Surrogate-model predictions (not calculations).

- SiTeS (P21/c), Al on Si's site: an ML model of the study of a defect (r2SCAN+rVV10, against HSE06's band edges) (remark: further charges may be stable) defect formation energy at mid-gap under the most favorable growth conditions 0.4 eV
- LiNiGaSn (F-43m, #216): ML-DFT-r2SCAN estimated electronic band gap 0.0 eV